Approximate values from a learned model for possibly hypothetical materials:

* RhCu2SiS4 (Cmmm): ML-r²SCAN product of electrical resistivity ρ and carrier mean free path λ 36.6 ×10⁻¹⁶ Ω m²
* Ce3TaFe2Pd4Pb3 (P4mm): ML-r²SCAN product of electrical resistivity ρ and carrier mean free path λ 25.4 ×10⁻¹⁶ Ω m²
* Re5Ge3 (P63/mcm): ML-r²SCAN product of electrical resistivity ρ and carrier mean free path λ 18.1 ×10⁻¹⁶ Ω m²
* YPt6O8 (Fm-3m): ML-r²SCAN product of electrical resistivity ρ and carrier mean free path λ 35.5 ×10⁻¹⁶ Ω m²
* Zr12Ti7GaB3C17 (R3m): ML-r²SCAN product of electrical resistivity ρ and carrier mean free path λ 27.7 ×10⁻¹⁶ Ω m²
* CrAlCoBSe6 (C2/m): ML-r2SCAN+rVV10 product of electrical resistivity ρ and carrier mean free path λ 73 ×10⁻¹⁶ Ω m²
* TiPtAgAl (F-43m): ML-r²SCAN product of electrical resistivity ρ and carrier mean free path λ 25.4 ×10⁻¹⁶ Ω m²
* Au2Y (I4/mmm): ML-r²SCAN product of electrical resistivity ρ and carrier mean free path λ 15.4 ×10⁻¹⁶ Ω m²
* RhMn4 (I4/m): ML-r²SCAN product of electrical resistivity ρ and carrier mean free path λ 18.1 ×10⁻¹⁶ Ω m²
* Al3Ru2Co (P4/mmm): ML-r²SCAN product of electrical resistivity ρ and carrier mean free path λ 9.3 ×10⁻¹⁶ Ω m²
* Rh3FeAl2 (P4/mmm): ML-r²SCAN product of electrical resistivity ρ and carrier mean free path λ 20.2 ×10⁻¹⁶ Ω m²
* Mn2CdTe4 (Fd-3m): ML-r2SCAN+rVV10 product of electrical resistivity ρ and carrier mean free path λ 40.4 ×10⁻¹⁶ Ω m²
* CaAg2Cu2 (Pmmm): ML-r²SCAN product of electrical resistivity ρ and carrier mean free path λ 12.0 ×10⁻¹⁶ Ω m²
* SnAl5 (I4/mcm): ML-r²SCAN product of electrical resistivity ρ and carrier mean free path λ 7.6 ×10⁻¹⁶ Ω m²
* FeTiAg2 (P63/mmc): ML-r²SCAN product of electrical resistivity ρ and carrier mean free path λ 16.6 ×10⁻¹⁶ Ω m²
* GeRu5Ga6 (Immm): ML-r²SCAN product of electrical resistivity ρ and carrier mean free path λ 20.5 ×10⁻¹⁶ Ω m²
* InAgHo (Pnma): ML-r²SCAN product of electrical resistivity ρ and carrier mean free path λ 18.7 ×10⁻¹⁶ Ω m²
* LaTiIr2Mg (I-4m2): ML-r²SCAN product of electrical resistivity ρ and carrier mean free path λ 18.1 ×10⁻¹⁶ Ω m²
* Hf4AlAu3Ba2 (I-4m2): ML-r²SCAN product of electrical resistivity ρ and carrier mean free path λ 24.7 ×10⁻¹⁶ Ω m²
* Cu7PtMn4 (P-3m1): ML-r²SCAN product of electrical resistivity ρ and carrier mean free path λ 14.7 ×10⁻¹⁶ Ω m²
* FeTi3C (Cmcm): ML-r²SCAN product of electrical resistivity ρ and carrier mean free path λ 21.7 ×10⁻¹⁶ Ω m²
* Pt2RuLa4 (R-3m): ML-r²SCAN product of electrical resistivity ρ and carrier mean free path λ 24.3 ×10⁻¹⁶ Ω m²
* BiSc6As2S3 (C2/m): ML-r²SCAN product of electrical resistivity ρ and carrier mean free path λ 21.8 ×10⁻¹⁶ Ω m²
* Po3Se2Br (Cc): ML-r²SCAN product of electrical resistivity ρ and carrier mean free path λ 82 ×10⁻¹⁶ Ω m²